Zr₆CN₂ [P4₂/mnm, tetragonal] by ML-r2SCAN -> phonon-limited resistivity at 300 K 38.4 μΩ cm
Hf₆N [P-31m, trigonal] by ML-r2SCAN+rVV10 -> formation energy -0.62 eV per atom
LiAc2NbO6 [P21/c] by ML-HSE06 -> electronic permittivity 4.24
K₂HgSnS₄ [I-42m, tetragonal] by ML-r2SCAN -> formation energy -0.90 eV per atom
ordered MgSe₀.₂S₀.₈ [I4/mmm, tetragonal], F_Se, at the chemical potential limit most favorable to the defect by ML-r2SCAN with HSE06 band edges (remark: further charges may be stable) -> formation energy with Fermi level in mid gap 0.24 eV
a-Mg₀.₆Ga₀.₄O₁.₂/Si heterojunction by ML-r2SCAN with hybrid band edges (remark: a learned potential made the glass; this method failed a lab check) -> electron barrier 0.43 eV
InPO₄ [P2/c, monoclinic], P_In by ML-DD-RSH-CAM (remark: further charges may be stable) -> transition level above valence band (+1/0) 4.59 eV
Sr2Ag2Ga [C2/c], (11-1) surface by ML-RPBE -> adsorption energy of H by RPBE -0.33 eV